Rough figures, taken from calculations and perturbed at random.

Here the migration barrier ΔEm in all three dimensions (upper limit) for potassium diffusing interstitially in GaN (+1 charge state) is given by approximate DFT-r2SCAN as about 1.7 eV.
The approximate r2SCAN+rVV10 with HSE06 band edges number for the conduction band lineup (film measured from the substrate) of hexagonal AgCoO2(0001) on a monoclinic ScAl3N4(010) [wurtzite (11-20)] substrate is -0.3 eV.
Using approximate DFT-r2SCAN, we find that the activation energy for diffusion for the indium–vacancy pair moving on the nickel sublattice in Ni is about 2.30 eV.
Turning to Ga2AsSb(001) contacted by ScNiSi (remark: this method failed its lab check), the approximate r2SCAN with HSE06 band edges n-type Schottky barrier height amounts to 0.1 eV.
The short answer is that the approximate r2SCAN (VASP, relaxed, spin orbit: False) ΔSBH for electrons for a-Ti0.62Si0.38/Si contact sample #2 with Si-site Sn in the film (site #10, neighbors 8 × Ti, 1 × Si) is 0.14 eV.
With the approximate DFT-HSE06 functional, the association energy (energy released on pairing) for neutral pair from neutral constituents for a beryllium–hydrogen defect pair (Be_Ga–H_i) in CuAu-type GaInAs2 (ordered alloy) works out to about 1.22 eV.
With the approximate r2SCAN+rVV10 functional, the interface separation energy for cubic NaF(100) on rhombohedral GaF3(01-12) works out to about 0.5 J/m2.
We report the approximate DFT-HSE06 association energy (energy released on pairing) for EF at the VBM for a titanium–zirconium defect pair (Ti_Al–Zr_Al) in α-Al2O3 as about -0.13 eV.
Approximate r2SCAN (VASP, relaxed) puts the ΔSBH for electrons for the In-on-Si defect in atomic layer 3 (site 4, next to 4 Si atoms) of the Si/amorphous Ti0.50Si0.50 junction, sample 14 at about 0.2 eV.
What does approximate DFT-r2SCAN give for the site-energy difference ΔE (Al0.5Ga0.5As interior − GaAs interior) of the C-on-As substitutional defect at the interface of Al0.5Ga0.5As on (001)-oriented GaAs (1.56×10¹⁴ atoms/cm²)? -0.3 eV.
For an interstitial fluorine atom at the interface of In0.5Al0.5P grown on (001)-oriented In0.5Ga0.5P (1.55×10¹⁴ atoms/cm²), we find the approximate DFT-HSE06 segregation energy from bulk In0.5Al0.5P to be 0.0 eV.
Approximate PBE0 | a carbon–gallium defect pair (C_Al–Ga_Al) in sapphire (Al2O3) (remark: C_Al–Ga_Al(-4) has rearranged away from the named sites; the host may rearrange around C_Al–Ga_Al(-4); C_Al–Ga_Al(-4) may not be converged; C_Al–Ga_Al(-5) can rearrange into a lower defect; C_Al–Ga_Al(-5) has rearranged away from the named sites; the host may rearrange around C_Al–Ga_Al(-5); some electrons of C_Al–Ga_Al(-5) may be the host's own; C_Al–Ga_Al(-5) may not be converged) | trap level Et − Ev (4-/5-) | about 7.96 eV
[approximate r2SCAN+rVV10] The interface separation energy for SiC(110) (F-43m) on α-Cr2O3(01-12) is about 1.8 J/m2.
The approximate DFT-HSE06 functional places the association energy (energy released on pairing) for (Sr_Hf–Ta_Hf)^7- from Sr_Hf^2- + Ta_Hf^5- for a strontium–tantalum defect pair (Sr_Hf–Ta_Hf) in ferroelectric orthorhombic HfO2 (remark: Sr_Hf–Ta_Hf(-7) may not be converged; some electrons of Sr_Hf–Ta_Hf(-7) may be the host's own; some electrons of Ta_Hf(-5) may be the host's own; Ta_Hf(-5) may not be converged) at -1.4 eV.
With the approximate DFT-HSE06 functional, the energy barrier for migration along [0 0 1] for indium diffusing interstitially in GeO2 (No. 136, rutile, +3 charge state) (remark: In r2SCAN a form with the displaced host atom further from the guest, or the host further rearranged, lies up to 0.5 eV below the lowest compact form) works out to about 1.22 eV.
